Output of a DFT surrogate:

[ML-HSE06+D3] MgCdSe2 in P21/m: estimated band gap with spin-orbit coupling = 2.09 eV
[ML-r²SCAN+rVV10 shifted to the HSE06 gap] C5H3N3OSe in C2/c: onset of direct absorption at 10 per μm = 3.38 eV
[ML-DFT (r2SCAN)] Y2OF4 in R-3m: vibrational free energy (1000 K) = -258 meV/atom
[ML-r²SCAN with HSE06's shift] non-crystalline SiO2-ZnO-Al2O3 (molar ratio 74.5:19.1:6.4) (remark: a learned potential made the glass; this method failed a lab check): refractive index at 633 nm = 1.532
[ML-DFT (r2SCAN)] Ca2Ir4Ga3 in Cmce: states at Fermi level with spin-orbit coupling = 0.442 per eV per atom
[ML-DFT (r2SCAN)] Au6Al2Ge in C2/m: sunlight absorbed by an opaque piece = 25.4 %
[ML-DFT (r2SCAN)] Fe4PdPt3 in Pmmm: hydrostatic bulk modulus = 210 GPa
[ML-r²SCAN+U and HSE06] Sr2MnGe2O7 in P-421m: ionic permittivity = 7.1
[ML-DFT (r2SCAN)] ThTi14Tc2B8 in Fddd: permittivity at 633 nm (ε1) = 5.4
[ML-DFT (r2SCAN)] LaAuAl5 in P4/mmm: cohesive energy = 4.00 eV/atom
[ML-r²SCAN+U] Sr3Hf(BO3)3 in R-3, temperature: 300 K: median free path (heat carriers) = 15.7 nm
[ML-DFT (r2SCAN)] Mg4AuIn2 in I4/mmm: interband ε2 (5 eV) = 1.90